Machine-learning estimates, not calculations

ML-estimated HSE06 run on beta-gallium sesquioxide (C2/m), Se-for-O substitution next to an Ag-for-Ga substitution (Se_O–Ag_Ga) (remark: shallow levels aren't counted) finished: trap level E_t − E_v (4+/2+) = 1.16 eV
ML-estimated HSE06 run on cuprite red copper oxide, Te-for-O substitution next to a Mg-for-Cu substitution (Te_O–Mg_Cu) finished: pairing energy (energy cost of separating the pair) for Mg_Cu^+ + Te_O^0 ⇌ (Mg_Cu–Te_O)^+ = 0.38 eV
ML-HSE06 run on gallium mononitride (GaN), Li interstitial next to a Br-for-N substitution (Li_i–Br_N) (remark: shallow levels aren't counted) finished: trap depth E_c − E_t (3+/+) = 0.78 eV
estimated HSE06 run on cubic diindium trioxide, Zn-for-In substitution next to a B-for-In substitution (Zn_In–B_In) finished: pairing energy (energy cost of separating the pair) for B_In^+ + Zn_In^0 ⇌ (B_In–Zn_In)^+ = 0.64 eV
surrogate r²SCAN run on titanium(IV) oxide (TiO2) (P4_2/mnm), interstitial Au diffusion, rutile, q=+2 finished: migration barrier = 0.69 eV
estimated HSE06 run on 4H-carborundum (P6_3mc), Cu interstitial next to a Ti-for-Si substitution (Cu_i–Ti_Si) finished: pairing energy (energy cost of separating the pair) for Ti_Si^0 + Cu_i^+ ⇌ (Ti_Si–Cu_i)^+ = 0.6 eV
ML-estimated HSE06 run on indium gallium zinc oxide (InGaZnO4) (P2/m), Sc-for-In substitution next to a N-for-O substitution (Sc_In–N_O), ordered alloy structure finished: pairing energy (energy cost of separating the pair) for N_O^5+ + Sc_In^0 ⇌ (N_O–Sc_In)^5+ = 0.04 eV
estimated HSE06 run on zinc monoselenide (ZnSe), Cl interstitial next to a Br-for-Se substitution (Cl_i–Br_Se) finished: pairing energy (energy cost of separating the pair) for Fermi energy at the conduction band edge = 0.65 eV
ML-estimated HSE06 run on rutile tin(IV) oxide (P4_2/mnm), Mn interstitial next to a vacancy on the Sn sublattice (Mn_i–V_Sn) finished: pairing energy (energy cost of separating the pair) for Fermi energy at the conduction band edge = 4.73 eV
surrogate HSE06 run on gallium monoarsenide (GaAs), Te-for-As substitution next to a Ge-for-Ga substitution (Te_As–Ge_Ga) finished: pairing energy (energy cost of separating the pair) for Fermi energy at the valence band edge = -0.48 eV
ML-predicted HSE06 run on lithium metatantalate (LiTaO3) (R3c), interstitial Pd diffusion, rhombohedral, q=0 finished: migration barrier = 0.79 eV
ML-predicted HSE06 run on ordered Hf0.5Zr0.5O2 (Pc), La-for-Hf substitution next to a Ge-for-Hf substitution (La_Hf–Ge_Hf), ordered alloy structure (remark: shallow levels aren't counted) finished: trap level E_t − E_v (+/0) = 0.58 eV
surrogate HSE06 run on wurtzite BeO (P63mc), B on Be's site next to P on Be's site finished: pairing energy (energy cost of separating the pair) for B_Be^+ + P_Be^- ⇌ (B_Be–P_Be)^0 = 1.61 eV
estimated HSE06 run on diamond cubic Si (Fd-3m), interstitial Fe next to interstitial Li (remark: shallow levels aren't counted) finished: trap level E_t − E_v (2+/+) = 0.31 eV
ML-predicted HSE06 run on zinc-blende ZnS (F-43m), Li interstitial next to a Nb-for-Zn substitution (Li_i–Nb_Zn) finished: pairing energy (energy cost of separating the pair) for Nb_Zn^+ + Li_i^+ ⇌ (Nb_Zn–Li_i)^2+ = -0.32 eV
ML-HSE06 run on α-Al2O3 (R-3c), Te on O's site next to Te on O's site finished: pairing energy (energy cost of separating the pair) for Te_O^2+ + Te_O^2+ ⇌ (Te_O–Te_O)^4+ = 0.45 eV
ML-HSE06 run on A-lanthanum sesquioxide, F-for-O substitution next to a Cl-for-O substitution (F_O–Cl_O) finished: pairing energy (energy cost of separating the pair) for Cl_O^3+ + F_O^+ ⇌ (Cl_O–F_O)^4+ = -0.36 eV
ML-r²SCAN run on carbon (C) (Fd-3m), interstitial Pd diffusion, diamond-cubic, q=+2 finished: migration barrier = 3.24 eV
surrogate r²SCAN run on columbium (Nb), Nb-vacancy-assisted migration of Nb-site B finished: migration barrier = 1.17 eV
ML-estimated HSE06 run on monoclinic hafnium(IV) oxide (P2_1/c), Li interstitial next to a vacancy on the O sublattice (Li_i–V_O) (remark: shallow levels aren't counted) finished: trap level E_t − E_v (0/−) = 5.16 eV
ML-estimated HSE06 run on MgO (Fm-3m), Te migration by the interstitial mechanism, rock-salt, charge 0 finished: migration barrier = 0.93 eV
estimated HSE06 run on quartz (silicon(IV) oxide) (P3_221), P-for-O substitution next to a Ba-for-Si substitution (P_O–Ba_Si) finished: pairing energy (energy cost of separating the pair) for neutral defects = 5.34 eV
surrogate HSE06 run on beta-trisilicon tetranitride, Sn-for-Si substitution next to a Sc-for-Si substitution (Sn_Si–Sc_Si) finished: pairing energy (energy cost of separating the pair) for Sc_Si^0 + Sn_Si^0 ⇌ (Sc_Si–Sn_Si)^0 = 0.05 eV
surrogate HSE06 run on aluminium nitride (AlN), Co interstitial next to an I-for-N substitution (Co_i–I_N) finished: pairing energy (energy cost of separating the pair) for neutral defects = 0.73 eV